K₃MoP₂O₈ (space group C2/m) was studied in ML-r2SCAN, where its orientation-averaged linear expansion coefficient α(300 K) equals 16 ppm/°C.
Within ML-r2SCAN, Co/Cu site exchange in intermetallic CuCo (space group Pm3̄m) (charge: 0) is found to have a formation energy of a close antisite pair of 0.1 eV.
Within ML-r²SCAN with HSE06's shift, amorphous Ti69La25Ge6 oxide (remark: a learned potential made the glass; this method failed a lab check) is found to have a predicted Tauc-plot optical bandgap of 4.3 eV.
A (11̄0) slab of ordered Mg₀.₁₂₅Zn₀.₈₇₅InPS (space group P1) was studied in ML-r2SCAN, where its surface energy σ equals 0.6 J/m².
Within ML-r2SCAN, Zn₄NiGe₄Pt (space group P3m1) is found to have an E_f of -0.1 eV per atom.
A (101̄1) slab of chromium platinum silicide Cr₂PtSi₄ (space group R3̄m) was studied in ML-RPBE, where its chlorine adsorption energy calculated with the RPBE functional equals -1.0 eV.
A (010) slab of ordered Cs₀.₅Na₀.₃₇₅Li₀.₁₂₅AcO₂ (space group P1̄) was studied in ML-r2SCAN, where its ionization energy equals 2.9 eV.
Within ML-r2SCAN, amorphous Hf50Ti22Al22La6 oxynitride with 5% N (remark: a learned potential made the glass) is found to have a low-frequency dielectric constant of 19.
A dilute Ga solute in Y (space group P6/mmm) was studied in ML-r2SCAN, where its heat of solution ΔH_sol from the pure element equals -1.0 eV.
Within ML-HSE06, AgCsGeSe₃ (space group P42₁2) is found to have a predicted band gap of 2.1 eV.
Ti3Pt2Pb5O15 (space group R-3) was studied in ML-r2SCAN, where its r2SCAN-calculated ε_inf equals 7.7.
the strontium magnesium palladium oxide Sr₃Mg₂Pd₅O₁₅ (space group Cmcm) was studied in ML-r2SCAN, where its incompressibility equals 123 GPa.
Within ML-r²SCAN+rVV10, C₁₆H₂₄N₆O₂₂ (space group P1̄) is found to have an effective mass of a hole (m*h) of 16 mₑ.
A (101̄0) slab of titanium vanadium silicide Ti₃V₂Si₃ (space group P6₃/mcm) was studied in ML-r2SCAN, where its surface energy σ equals 2.5 J/m².
Within ML-r2SCAN, intermetallic V₃Rh₃Pt₂ (space group Immm) is found to have a plasma frequency of 3.7 eV.
Within ML-r²SCAN+rVV10 with HSE06 band edges, cubic AlAs(110) on an orthorhombic Ag₃PS₄(100) substrate, fit 2 is found to have a valence band offset Ev(AlAs) − Ev(Ag₃PS₄) of 0.8 eV.
amorphous Te-As-Zr (33 at.% As and 32 at.% Zr, balance Te) was studied in ML-r²SCAN with HSE06's shift (remark: a learned potential made the glass; this method failed a lab check), where its predicted Tauc-plot optical bandgap equals 1.4 eV.
A (010) slab of francium arsenide Fr₃As₂ (space group C2/c) was studied in ML-r²SCAN+rVV10, where its vacuum work function equals 1.8 eV.
Within ML-r²SCAN with HSE06 band edges, an O interstitial (Oᵢ) in aluminum zirconium tantalum oxide AlZrTaO₆ (space group P4₂nm) (remark: further charges may be stable) is found to have an ε(+/0) − Ev of 0.8 eV.
Pb₂TiO₉As₂ (space group C2/c) was studied in ML-r2SCAN, where its effective mass of a hole (m*h) equals 2.4 mₑ.
Fe/K site exchange in potassium iron oxide KFeO₂ (space group P4₁2₁2) (charge: 0) was studied in ML-r²SCAN+U, where its formation energy of a close antisite pair equals 3.9 eV.
Within ML-HSE06, the nickel arsenide NiAs (space group P2₁3) is found to have a predicted band gap of 0.0 eV.
Within an ML model of a dielectric-dependent hybrid+SOC, β-Al₁.₂₅In₀.₂₅Ga₀.₅O₃/β-Ga₁.₂₅Al₀.₇₅O₃, coherently strained to (010)-oriented β-Lu₂S₃ (remark: this method failed a lab check) is found to have a conduction band offset Ec(β-Al₀.₇₅Ga₁.₂₅O₃) − Ec(β-Al₁.₂₅In₀.₂₅Ga₀.₅O₃) of 0.0 eV.
Within ML-HSE06+SOC, In0.0625Ga0.9375N/In0.1875Ga0.8125N on AlN(0001) (remark: this method failed a lab check) is found to have a valence band offset Ev(In₀.₀₆₂₅Ga₀.₉₃₇₅N) − Ev(In₀.₁₈₇₅Ga₀.₈₁₂₅N) of -0.2 eV.
Within an ML model of a dielectric-dependent hybrid+SOC, β-Al1.5In0.5O3/β-Al0.75Ga1.25O3 on β-Al0.75In0.5Ga0.75O3(−201) (remark: this method failed a lab check) is found to have a valence band offset Ev(β-Al₁.₅In₀.₅O₃) − Ev(β-Al₀.₇₅Ga₁.₂₅O₃) of -0.1 eV.
A Se interstitial (Seᵢ) in ordered GeSe₀.₅S₀.₅ (space group P3m1) was studied in ML-HSE06 (remark: further charges may be stable), where its ε(+/0) − Ev equals 0.0 eV.
Cs2PbBe2Se4 (space group P1) was studied in ML-r²SCAN+rVV10, where its average electron effective mass equals 0.8 mₑ.
Fe on the Te site (Fe_Te) in iron titanium telluride FeTiTe (space group F4̄3m) (at the chemical potential limit most favorable to the defect) was studied in ML-r²SCAN with HSE06 band edges (remark: further charges may be stable), where its formation energy (EF = Eg/2) equals 2.9 eV.
Within ML-HSE06, interstitial O in MgGa2SnO6 (space group R3) (remark: further charges may be stable) is found to have an ε(0/−) − Ev of 3.3 eV.
Within ML-r²SCAN+rVV10, CuAu(101) on HfC(001) (rock salt structure) (remark: this method failed a lab check) is found to have a work of separation (WoS) of 2.2 J/m².
Within ML-r2SCAN, Rb₂ZrNb₆O₁₈ (space group R3̄) is found to have a static k value of 35.
Within ML-r²SCAN+rVV10 with HSE06 band edges, Pbam PbZrO3(100) on R-3m CuAlO2(01-12) is found to have a valence band offset Ev(PbZrO₃) − Ev(CuAlO₂) of -0.1 eV.